Learned estimates of DFT results for known or invented materials (not first-principles results).

We ran ML-r2SCAN+SOC on K2LiAsO4 (P31m) and found that its conduction-band spin splitting Δc is 0.0 meV.
We ran ML-r2SCAN+SOC on C9H8F7NHg (P-1, no. 2) and found that its conduction-band spin splitting Δc is 0.0 meV.
When BiSbF8 (P21/m) is calculated with ML-r2SCAN+SOC, the conduction-band spin splitting Δc is 0.0 meV.
When Cr4AgLi3O14 (C2/c, no. 15) is calculated with ML-r2SCAN+SOC, the conduction-band spin splitting Δc is 0.0 meV.
We ran ML-r2SCAN+SOC on Zr2NiRuSb2 (I-42d) and found that its conduction-band spin splitting Δc is 0.1 meV.
When Cs3PO3Se (P21/m, no. 11) is calculated with ML-r2SCAN+SOC, the conduction-band spin splitting Δc is 0.0 meV.
When KFrAsS3 (C2/m, no. 12) is calculated with ML-r2SCAN+SOC, the conduction-band spin splitting Δc is 0.0 meV.
We ran ML-r2SCAN+SOC on AgLa3SiTe7 (P63, no. 173) and found that its conduction-band spin splitting Δc is 0.9 meV.
We ran ML-r2SCAN+SOC on C10H15PO (P21, no. 4) and found that its conduction-band spin splitting Δc is 0.0 meV.
When MgTiRhAl (F-43m) is calculated with ML-r2SCAN+SOC, the conduction-band spin splitting Δc is 0.1 meV.
We ran ML-r2SCAN+SOC on Rb2In2B2P4O16(OH)2 (P-1) and found that its conduction-band spin splitting Δc is 0.0 meV.
When CaK4H6 (Cmcm, no. 63) is calculated with ML-r2SCAN+SOC, the conduction-band spin splitting Δc is 0.0 meV.
We ran ML-r2SCAN+SOC on Ag4ZrSe4 (I-42m) and found that its conduction-band spin splitting Δc is 0.0 meV.
We ran ML-r2SCAN+SOC on BaUO8Se2 (P-1, no. 2) and found that its conduction-band spin splitting Δc is 0.0 meV.
When In2Pa6Y3N15 (Cm, no. 8) is calculated with ML-r2SCAN+SOC, the conduction-band spin splitting Δc is 2.5 meV.
When Cu3Cs4F10 (Cmce, no. 64) is calculated with ML-r2SCAN+SOC, the conduction-band spin splitting Δc is 0.0 meV.
We ran ML-r2SCAN+SOC on InNi2B6Mo3O18 (P1) and found that its conduction-band spin splitting Δc is 0.1 meV.
We ran ML-r2SCAN+SOC on C22H17N (C2, no. 5) and found that its conduction-band spin splitting Δc is 0.0 meV.
When RbBiMo2O8 (R-3, no. 148) is calculated with ML-r2SCAN+SOC, the conduction-band spin splitting Δc is 0.0 meV.
We ran ML-r2SCAN+SOC on MoLiO3F (P21/m, no. 11) and found that its conduction-band spin splitting Δc is 0.0 meV.
We ran ML-r2SCAN+SOC on C14H14FNTe2 (P-1) and found that its conduction-band spin splitting Δc is 0.0 meV.
When AlCaCsCl6 (Imma, no. 74) is calculated with ML-r2SCAN+SOC, the conduction-band spin splitting Δc is 0.0 meV.
When Pb3Lu2F12 (P21/c) is calculated with ML-r2SCAN+SOC, the conduction-band spin splitting Δc is 0.0 meV.
We ran ML-r2SCAN+SOC on C14H15N3 (Cc, no. 9) and found that its conduction-band spin splitting Δc is 0.0 meV.
We ran ML-r2SCAN+SOC on CrSnF5 (Immm) and found that its conduction-band spin splitting Δc is 0.0 meV.
When NbUCsSe6 (P312, no. 149) is calculated with ML-r2SCAN+SOC, the conduction-band spin splitting Δc is 23.9 meV.
We ran ML-r2SCAN+SOC on ZrPdF8 (P21/c, no. 14) and found that its conduction-band spin splitting Δc is 0.0 meV.
We ran ML-r2SCAN+SOC on Y6SrSn2S14 (P41212) and found that its conduction-band spin splitting Δc is 0.1 meV.
When Ga3PbLi5F18 (P321, no. 150) is calculated with ML-r2SCAN+SOC, the conduction-band spin splitting Δc is 0.0 meV.
When Ba2MnAl2As4 (Pbca) is calculated with ML-r2SCAN+SOC, the conduction-band spin splitting Δc is 0.0 meV.
We ran ML-r2SCAN+SOC on C4O2S4 (P21/c) and found that its conduction-band spin splitting Δc is 0.0 meV.
We ran ML-r2SCAN+SOC on C7H14Br4Se5S (P1, no. 1) and found that its conduction-band spin splitting Δc is 5.8 meV.